# Approximate values from a learned model for known or invented materials (not simulated directly)

rhombohedral Ca$_4$CeP$_8$Th$_3$ in R-3m | ML-r²SCAN+rVV10 | conduction-band effective mass 17.0 m₀
orthorhombic C$_3$Na$_3$O$_9$Y in Ama2 | ML-r²SCAN | conduction-band effective mass 0.90 m₀
triclinic C$_9$H$_{10}$SrP$_3$O$_9$ in P-1 | ML-r²SCAN+rVV10 | conduction-band effective mass 6.3 m₀
triclinic Na$_5$O$_{13}$PSi$_2$Ti$_2$ in P-1 | ML-r²SCAN | conduction-band effective mass 10.3 m₀
monoclinic Cr$_2$SSe$_2$ in C2/c | ML-r²SCAN+rVV10 | conduction-band effective mass 1.12 m₀
triclinic C$_{17}$H$_{12}$BrFSe$_2$O$_2$ in P-1 | ML-r²SCAN+rVV10 | conduction-band effective mass 5.5 m₀
Si10H8N2O6V2Zn in P-1 | ML-r²SCAN+rVV10 | conduction-band effective mass 4.0 m₀
triclinic C$_{10}$H$_8$BCl$_2$Te$_2$ in P-1 | ML-r²SCAN+rVV10 | conduction-band effective mass 1.76 m₀
tetragonal CsHgLiTe$_2$ in I-4m2 | ML-r²SCAN+rVV10, without spin-orbit coupling, over all directions | conduction-band effective mass 0.160 m₀
C20H22Mo2N2O8 in P-1 | ML-r²SCAN+rVV10 | conduction-band effective mass 9.4 m₀
CaLa2O2F4 in I4/mmm | ML-r²SCAN+rVV10 | conduction-band effective mass 2.31 m₀
Y2HfMgAl3Ga9O24 in Pm | ML-r²SCAN | conduction-band effective mass 0.38 m₀
tetragonal CsH$_2$NaO$_2$ in I4/m | ML-r²SCAN | conduction-band effective mass 0.42 m₀
orthorhombic Cl$_5$SmTl$_2$ in Pnma | ML-r²SCAN+rVV10 | conduction-band effective mass 1.04 m₀
cubic INa$_3$O in Pm-3m | ML-r²SCAN | conduction-band effective mass 0.30 m₀
triclinic C$_6$H$_8$F$_5$NS in P-1 | ML-r²SCAN+U | conduction-band effective mass 5.6 m₀